Estimates from a network trained on simulations for materials that may not exist:

formula & symmetry & case & method & remark & result \\
\hline
C12H21NO2 & P3 & - & ML-DD-r²SCANH with spin-orbit coupling & - & estimated VBM–CBM gap 8.56 eV \\
C$_{8}$H$_{16}$Sr$_{2}$O$_{14}$ & P$\bar{1}$ & - & ML-r²SCAN+rVV10 & - & bulk modulus B 33.1 GPa \\
bilayer TaPd2Te2 & - & - & ML-r²SCAN+rVV10 & this method failed a lab check & reversible work of separation per unit interface area 0.374 J/m² \\
monolayer BiOCl on a Fe(110) electrode & - & - & ML-r²SCAN+rVV10 & - & work per unit area to rigidly separate the interface 0.65 J/m² \\
ZnSe/Al$_{0.375}$Ga$_{0.625}$As$_{0.625}$Sb$_{0.375}$ heterostructure grown on GaAs(001) & - & - & ML-HSE06 with spin–orbit coupling & this method failed a lab check & valence band step from the second layer to the first layer -1.35 eV \\
R-3m PtCoO2(0001) on P4/nmm SnO(001) & - & - & ML-r²SCAN+rVV10 with HSE06 band edges & this method failed a lab check & electron Schottky barrier -0.05 eV \\
AlBiBaS$_{4}$ & P2$_{1}$/m & - & ML-r²SCANh & - & high-frequency relative permittivity 5.80 \\
Sm2Tc2O7 & Fd-3m & - & ML-r²SCAN+U & - & modulus of rigidity 97 GPa \\
Sr7LuAl7Ni2Ge14Au7 & P1 & - & ML-DFT-r2SCAN & - & formation energy from the elements -0.55 eV/atom \\
Ni$_{3}$Ca$_{2}$Ge$_{2}$ & Cmcm & - & ML-DFT-r2SCAN & - & estimated VBM–CBM gap 0.00 eV \\
Ti & Im-3m & dilute Si solute & ML-DFT-r2SCAN & - & heat of solution with respect to the pure elemental solute -1.43 eV \\
Au$_{9}$Pd$_{3}$Y & C2/m & - & ML-DFT-r2SCAN & - & bulk resistivity at room temperature 12.4 micro-ohm cm \\
ZrCa$_{2}$S$_{4}$ & I4/mmm & Ca vacancy (Va$_{\mathrm{Ca}}$) diffusion, ion charge: 2, path: the easiest & ML-HSE06 on a learned potential's paths & - & migration barrier E$_{m}$ 0.65 eV \\
GaCoFeTi & F$\bar{4}$3m & - & ML-DFT-r2SCAN & - & estimated VBM–CBM gap 0.00 eV \\
Mn4Zn2Si6Mo3W & Pc & - & ML-DFT-r2SCAN & - & bulk modulus B 167 GPa \\
Si24H22FeRu4S2 & P-1 & - & ML-r²SCAN+rVV10 & - & electron band mass 2.12 mₑ \\
Ta$_{2}$HfB$_{4}$(011) surface & Immm & - & ML-DFT-r2SCAN & - & work function φ 4.04 eV \\
HfRhSi & Pnma & neutral Hf vacancy, Hf-rich & ML-DFT-r2SCAN & - & ΔE$_{f}$ 3.71 eV \\
Ga$_{4}$PdIrY & P4/mmm & - & ML-DFT-r2SCAN & - & formation energy from the elements -0.72 eV/atom \\
CoSi on CdSe(10-10) & - & - & ML-DFT-r2SCAN & - & interfacial energy 1.89 J/m² \\
Pd$_{15}$CsB$_{2}$S$_{2}$ & Ama2 & - & ML-DFT-r2SCAN & - & formation energy from the elements -0.24 eV/atom \\
Al$_{3}$GaP$_{4}$ & Pmn2$_{1}$ & - & ML-r²SCAN and r²SCAN+rVV10 & - & static dielectric constant ε$_{0}$ 10.1 \\
IrNi$_{3}$ & C2/m & - & ML-DFT-r2SCAN & - & formation energy from the elements 0.02 eV/atom \\
AuPt$_{2}$Ca$_{8}$ & Cm & - & ML-DFT-r2SCAN & - & estimated VBM–CBM gap 0.00 eV \\
Au$_{4}$NiS$_{3}$ & P$\bar{1}$ & - & ML-r²SCAN+rVV10 & - & bulk modulus B 53 GPa \\
a-Hf$_{0.53}$Pb$_{0.38}$Si$_{0.09}$O$_{1.32}$N$_{0.2}$ & - & - & ML-r²SCAN+rVV10 & a learned potential made the glass & density (d) 8.44 g cm⁻³ \\
Li$_{3}$MoS$_{3}$O$_{12}$ & P$\bar{1}$ & - & ML-DFT-r2SCAN & - & modulus of rigidity 24.0 GPa \\
Mn$_{3}$TiAl & P$\bar{1}$ & - & ML-DFT-r2SCAN & - & plasma frequency 1.87 eV \\
CaHf2Ta2CoN6 & Cmcm & (010) surface & ML-DFT-r2SCAN & - & work function φ 2.54 eV \\
Rh$_{3}$GaF$_{12}$(010) surface & Pnnm & from the bulk band edges & ML-DFT-r2SCAN & - & ionization energy 8.81 eV \\
ScO$_{4}$N & P$\bar{3}$1m & - & ML-r²SCAN+rVV10 & - & modulus of rigidity 20.7 GPa \\
Pt2Fe & C2/m & (100) surface & ML-r²SCAN+rVV10 & - & work function φ 5.07 eV \\